At the ML-r2SCAN level, Ca2 Sc1 Te3 (Immm) shows a formation enthalpy of -1.68 eV/atom.
At the ML-r2SCAN level, In2 Ni1 Ti8 (I4/mmm) shows a formation enthalpy of -0.16 eV/atom.
According to ML-r2SCAN+U, Mg1 O4 Zn3 (P3m1) has a formation enthalpy of -1.98 eV/atom.
According to ML-r2SCAN+rVV10, Pd2 Pt1 Ti3 (P4/mmm) has a formation enthalpy of -0.69 eV/atom.
At the ML-r2SCAN level, Cu2Au5Al (Pbam) shows a formation enthalpy of -0.14 eV/atom.
At the ML-r2SCAN level, Cu1 Y5 (P4/mmm) shows a formation enthalpy of -0.02 eV/atom.
At the ML-r2SCAN level, Sc4HfN3 (P63/mmc) shows a formation enthalpy of -1.62 eV/atom.
According to ML-r2SCANh, Cu3 Li6 O13 Ti3 (P-1) has a formation enthalpy of -2.23 eV/atom.